Machine-learning estimates, not calculations

ScPd3 (100) on a ZrPtGe (001) substrate by ML-estimated r2SCAN+rVV10 -> work of separation 3.4 J/m²
P63/mmc Ta2AlC(0001) on P-6m2 GaSe(0001) by ML-estimated r2SCAN+rVV10 (remark: this method failed a lab check: work of separation) -> work of separation 1.5 J/m²